Task: estimate the ML-r²SCAN result for crystalline W3HfC4 on amorphous Al2O3 with 4.5 O/nm² between them (remark: a learned potential made the glass; this method failed a lab check).
Answer: effective work function (EWF) 4.29 eV

Task: estimate the ML-r²SCAN result for GaRu5Al4 (P4/mmm).
Answer: predicted energy gap 0.00 eV

Q: What does ML-r2SCAN+rVV10 give for monolayer HfS2 in contact with Tl(10-10)?
A: The unrelaxed W_sep is 0.50 J m-2.

Task: estimate the ML-r²SCAN result for the (001) surface of Sr2MgMnIn5Ir7 (Cm).
Answer: adsorption energy of CO calculated with the r²SCAN functional -2.48 eV

Task: estimate the ML-HSE06 result for RaB2O4 (Pnnm, No. 58).
Answer: predicted energy gap 6.16 eV

Q: What does ML-r²SCAN give for amorphous Si52Ca48 (remark: a learned potential made the glass)?
A: The energy of formation is -0.32 eV/atom.

Task: estimate the ML-r2SCAN with HSE06's shift result for amorphous Hf0.64Si0.22Sr0.09Ta0.05O1.935 (remark: a learned potential made the glass; this method failed a lab check).
Answer: predicted optical band gap Eg from the Tauc plot 5.48 eV

Task: estimate the ML-HSE06 + spin-orbit coupling result for the interface of Al0.9375Ga0.0625As0.375P0.625 with Al0.625Ga0.375As0.875P0.125, coherently strained to (001)-oriented GaAs (remark: this method failed a lab check).
Answer: hole barrier from the first layer into the second layer -0.34 eV

Task: estimate the ML-r²SCAN result for Be in W at 500 K.
Answer: grain boundary segregation free energy -1.86 eV

Q: What does ML-HSE06 + spin-orbit coupling give for the interface of InAlP (In content 81.25%) with In0.625Al0.1875Ga0.1875As, coherently strained to (110)-oriented InP (remark: this method failed a lab check)?
A: The electron barrier from the first layer into the second layer is -0.31 eV.

Task: estimate the ML-r2SCAN+rVV10 result for CeHfTl6CuS7 (P-1, No. 2) (temperature: 300).
Answer: average LTC at 300 K excluding isotope scattering, from r2SCAN Boltzmann transport calculations 0.47 W/(m K)

Task: estimate the ML-r2SCAN+rVV10 result for monolayer WSi2N4 in contact with ZrSiTe.
Answer: unrelaxed W_sep 0.29 J m-2

Task: estimate the ML-HSE06 result for the (301) surface of Sc2Te3 (Pnma) (from the bulk band edges).
Answer: ionisation energy 5.17 eV

Task: estimate the ML model of the study of adsorption in HSE06 (starting from r2SCAN+rVV10's structures) result for the (1 0 3) surface plane of LaY3Co8P8 (P4/mmm, No. 123).
Answer: HSE06 ΔE_ads(H) -0.37 eV

Task: estimate the ML-r²SCAN result for Zr3Rh4 (R-3, No. 148).
Answer: intraband plasma frequency 2.53 eV

Q: What does ML-r²SCAN give for SrWSiO6 (P312, No. 149)?
A: The r2SCAN-calculated ε_inf is 3.76.

Task: estimate the ML-r2SCAN+rVV10 with HSE06 band edges result for cubic GaSb(110) on top of tetragonal SrS2(112).
Answer: hole barrier from the film into the substrate 1.05 eV

Q: What does ML-r2SCAN+rVV10 give for amorphous As28S18Sb15Se39 (remark: a learned potential made the glass)?
A: The energy of formation is -0.08 eV/atom.

Q: What does ML-r²SCAN give for hafnium in tungsten at 650 K?
A: The grain boundary segregation free energy is -0.65 eV.

Task: estimate the ML-r²SCAN result for the (10-11) surface plane of Ba2PbHfO6 (R-3, No. 148).
Answer: ionisation energy 4.42 eV

Q: What does ML-r2SCAN+rVV10 with HSE06 band edges give for Cu(111) in contact with TiO2-ended BaTiO3(001)?
A: The electron injection barrier is 0.00 eV.

Q: What does ML-r2SCAN with hybrid band edges give for amorphous Si0.8Nd0.2O1.9 on GaSb (remark: a learned potential made the glass; this method failed a lab check; 4f levels left out)?
A: The electron barrier from the semiconductor into the insulator is 3.39 eV.

Task: estimate the ML-r2SCAN+rVV10 result for the (010) surface of Sn2P2Se6 (P21/c) (from the bulk band edges).
Answer: ionisation energy 5.57 eV

Task: estimate the ML-r²SCAN result for the (2 0 1) surface plane of Zr4Ga2O (C2/m, No. 12).
Answer: γ_surf 1.70 J m-2